Machine-learning estimates (not calculations)

TaB (111) surface (space group Cmcm) / ML-r2SCAN+rVV10 / surface formation energy: 3.61 J m⁻²
Y2Cu8Bi3Pd17 (space group Cm), (20-1) surface / ML-r2SCAN / surface formation energy: 1.21 J m⁻²
CaAlH (001) surface (space group Pnma) / ML-r2SCAN / surface formation energy: 0.81 J m⁻²
Sc25Mo3Au2 (011) surface (space group P-1) / ML-r2SCAN / surface formation energy: 1.34 J m⁻²